Q: What does ML-r2SCAN+rVV10 give for single-layer MoSSe (Se side down) contacted by Au(111)?
A: The unrelaxed W_sep is 0.63 J m-2.

Q: What does ML-r2SCAN+U give for a (1-10)-oriented surface of K2FeSi3O9 (No. 2) (from the bulk band edges)?
A: The VBM depth below vacuum is 6.25 eV.

Task: estimate the ML-r2SCAN+U result for Fr2NaCoF6 (No. 1).
Answer: E_f -2.69 eV/atom

Q: What does ML-DFT-r2SCAN give for a-(SiO2)0.82(B2O3)0.093(GeO2)0.087 (remark: a learned potential made the glass)?
A: The static relative permittivity is 3.80.

Task: estimate the ML-r2SCAN+rVV10 with HSE06 band edges result for AlN(11-20) with a PtF4(100) overlayer, fit 2.
Answer: valence band offset of PtF4 with respect to AlN -0.28 eV

Task: estimate the ML-r2SCAN+rVV10 result for CuZn(110) on top of MnP-structured NiGe(210) (remark: this method failed a lab check).
Answer: interfacial work of separation 2.36 J m-2

Task: estimate the ML-r2SCAN+rVV10 with HSE06 band edges result for OsAs2(001) with an AlGa3N4(010) [wurtzite (11-20)] overlayer.
Answer: valence band offset of AlGa3N4 with respect to OsAs2 -1.59 eV

Q: What does ML-DFT-r2SCAN give for Sn and Zn on each other's sites in ErZn11Sn (C2/m) (charge: 0)?
A: The energy cost of swapping two nearby atoms is 0.28 eV.

Task: estimate the ML-r2SCAN+U result for CaLa4O7 (No. 11) (remark: without LO-TO splitting).
Answer: highest Γ-point phonon frequency 564 cm⁻¹

Q: What does ML-DFT-r2SCAN give for a (001)-oriented surface of P2O5 (No. 12) (from the bulk band edges)?
A: The VBM depth below vacuum is 10.07 eV.

Q: What does ML-r2SCAN with HSE06's shift give for a-Hf0.7Zr0.24Y0.06O1.384N0.39 (remark: a learned potential made the glass; this method failed a lab check)?
A: The estimated Tauc gap is 3.74 eV.

Task: estimate the ML-r2SCAN+rVV10 result for Fm-3m Pt(110) on I-42d AgInSe2(101) (remark: this method failed a lab check).
Answer: interfacial work of separation 2.14 J m-2

Q: What does ML-DFT-r2SCAN give for LaBaGa2Al2 (No. 164)?
A: The plasma energy is 3.12 eV.

Q: What does ML-DFT-r2SCAN give for a (01-12)-oriented surface of CaAlOs9PtRh3 (No. 166)?
A: The E_vac − E_F is 4.50 eV.

Task: estimate the ML-r2SCAN+rVV10 result for YMgAlSe4 (No. 74) (calculated at 300 K).
Answer: phonon thermal conductivity of the isotopically pure crystal 4.9 W/(m K)

Task: estimate the ML-HSE06 on a learned potential's paths result for titanium diffusion via vacancies in InZr2TiN5 (No. 4) (ion charge: 3, path: the easiest).
Answer: migration energy 2.42 eV

Task: estimate the ML-DFT-r2SCAN result for a-(HfO2)0.863(Al2O3)0.053(SrO)0.084 (remark: a learned potential made the glass).
Answer: static relative permittivity 17.4

Q: What does ML-DFT-r2SCAN give for a neutral oxygen vacancy defect in BiHg2O4 (No. 2) (at the O-rich extreme)?
A: The formation energy E_f is 0.87 eV.

Task: estimate the ML-DFT-r2SCAN result for a (001)-oriented surface of Cu16BiB15Se32 (No. 82).
Answer: specific surface energy 0.42 J m-2

Task: estimate the ML-DFT-r2SCAN result for GdHfTaO6 (P21/c) (remark: without LO-TO splitting).
Answer: highest Γ-point phonon frequency 827 cm⁻¹

Task: estimate the ML-r2SCAN+rVV10 with HSE06 band edges result for Ca4As2O(001) with a cubic ZnS(111)A overlayer.
Answer: valence band offset of ZnS with respect to Ca4As2O -1.43 eV

Q: What does ML-r2SCAN+rVV10 give for the (101) surface of TiSnMoO7 (P21/m)?
A: The VBM depth below vacuum is 8.23 eV.

Task: estimate the ML model of a dielectric-dependent hybrid + spin-orbit coupling result for the β-Al0.25In0.25Ga1.5O3/β-Al0.75In0.5Ga0.75O3 interface on β-Al0.75Ga1.25O3(010) (remark: this method failed a lab check).
Answer: valence band offset of β-Al0.25In0.25Ga1.5O3 with respect to β-Al0.75In0.5Ga0.75O3 -0.05 eV

Task: estimate the ML-r2SCAN+rVV10 with HSE06 band edges result for single-layer MoSe2 contacted by Nb2CS2 (remark: this method failed a lab check).
Answer: electron barrier height 1.64 eV

Q: What does ML-DFT-r2SCAN give for a (010)-oriented surface of Y5In2Ga2 (No. 64)?
A: The E_vac − E_F is 3.46 eV.

Q: What does ML-r2SCAN+rVV10 give for a (010)-oriented surface of CaHf2SnS6 (No. 26)?
A: The VBM depth below vacuum is 5.78 eV.

Task: estimate the ML-RPBE result for a (100)-oriented surface of InTi8As3 (No. 12).
Answer: OH adsorption energy (RPBE) -2.27 eV

Task: estimate the ML-DFT-r2SCAN result for AgAs3 (C2/m).
Answer: shear modulus of elasticity 20.7 GPa

Task: estimate the ML-DFT-r2SCAN result for InAlAs2(110) with a Sc2Sb overlayer.
Answer: specific interfacial energy -0.50 J m-2

Task: estimate the ML-DFT-r2SCAN result for a neutral sulfur vacancy defect in ordered CuSe1.5S0.5 (No. 6) (at the S-rich extreme).
Answer: formation energy E_f 0.73 eV

Q: What does ML-DFT-HSE06 give for C14H20Cl4N2O4U (P-1)?
A: The clamped-ion dielectric permittivity ε(∞) is 2.74.

Q: What does ML-DFT-r2SCAN give for Ca2GaSnN3 (No. 62)?
A: The B_0 is 91 GPa.